# Machine-learning estimates for real and hypothetical materials

La2PdSi3 [Imm2] by ML-r²SCAN → Drude plasma energy ħΩ_p 2.86 eV
CsW2ReTe3 [P21/m] by ML-r2SCAN+rVV10 → Drude plasma energy ħΩ_p 1.28 eV
NbTaMn [P-1] by ML-r²SCAN → Drude plasma energy ħΩ_p 3.26 eV
YZrBi2 [R-3m] by ML-r²SCAN → intraband plasma energy at the r2SCAN level 3.78 eV
ZrRh6As4 [P-6m2] by ML-r²SCAN → Drude plasma energy ħΩ_p 2.65 eV
Ta2Ag2Al2C [P-3m1] by ML-r²SCAN → Drude plasma energy ħΩ_p 4.45 eV
Zn2Ir2Si3 [C2/m] by ML-r²SCAN → Drude plasma energy ħΩ_p 4.77 eV
Ir4NiRh2 [R-3m] by ML-r²SCAN → Drude plasma energy ħΩ_p 7.03 eV
LaMg5Mn6Ga7Rh [P4/mmm] by ML-r²SCAN → Drude plasma energy ħΩ_p 2.85 eV
Zr12AgIn3 [P4/mmm] by ML-r²SCAN → Drude plasma energy ħΩ_p 2.85 eV
Ca3LaY5Sn3Ir [C2/m] by ML-r²SCAN → Drude plasma energy ħΩ_p 1.63 eV
Pt7AgSb2 [P-4m2] by ML-r²SCAN → Drude plasma energy ħΩ_p 4.11 eV
Hf6MnCo5 [Cmmm] by ML-r²SCAN → Drude plasma energy ħΩ_p 3.68 eV
Ca3Nb2Al [Pmma] by ML-r²SCAN → Drude plasma energy ħΩ_p 2.51 eV
ZrNiAl2 [I4/mmm] by ML-r²SCAN → Drude plasma energy ħΩ_p 3.84 eV
La3Y9Sn6Sb2Se16 [P1] by ML-r2SCAN+rVV10 → Drude plasma energy ħΩ_p 2.58 eV